Calculated results with some random noise added

With approximate HSE06, we obtain for the C_O-V_O pair in α-Al2O3 in R-3c a thermodynamic charge transition level (+2/+1) from the valence band of 2.59 eV.
With approximate HSE06, we obtain for the S_O-Li_i complex in monoclinic HfO2 in P21/c (remark: a level of S_O–Li_i may be missing) a thermodynamic +3/+1 level above the valence band of 1.62 eV.
With approximate HSE06, we obtain for Be on Ga's site next to P on N's site in wurtzite GaN in P63mc (remark: Be_Ga–P_N can rearrange into a lower defect) a position of the +1/0 level above the VBM of 0.54 eV.
Calculations on P on the Si site beside N at a C site in zinc-blende SiC with approximate HSE06 yield a thermodynamic charge transition level (+2/0) from the valence band of 1.75 eV.
Calculations on a complex of gold on the silicon site and interstitial carbon in Si-I with approximate HSE06 (remark: Au_Si–C_i(+1) can rearrange into a lower defect; Au_Si–C_i can rearrange into a lower defect) yield a ε(+1/0) above the valence band maximum of -0.01 eV.
With approximate HSE06, we obtain for a Ga vacancy beside the As vacancy in zinc-blende GaAs in F-43m a +1/0 thermodynamic level (from VBM) of 0.16 eV.
With approximate HSE06, we obtain for Ti substituting for Hf in the first coordination shell of interstitial H in Hf0.5Zr0.5O2 in hafnia's polar orthorhombic form, with Hf and Zr in alternate (001) planes a ε(-2/-3) referenced to the valence band edge of 5.05 eV.